Estimated by a model fitted to DFT

4H-SiC, single In atom replacing C in the first coordination shell of substitutional P on the Si site
functional: estimated HSE06
remark: shallow levels aren't counted
+2/+1 level, VBM-referenced: 0.42 eV

wurtzite GaN, nearest-neighbor pair of interstitial N and substitutional Li on the Ga sublattice
functional: ML-predicted HSE06
remark: shallow levels aren't counted
transition level above valence band (+1/0): 1.39 eV